Estimates, from a fitted model

For each compound: ML-estimated longitudinal wave velocity [km/s]; ML-estimated bulk modulus [GPa]; ML-estimated θ_D [kelvins]; ML-estimated thermal conductivity κ [W/(m K)]
Im-3m Ti0.6Li0.4 5.6, 51, 366, 20
Mn6NiTe2 4.15, 69, 261, 4.5
Eu0.01Y0.99 4.18, 40.9, 240, 13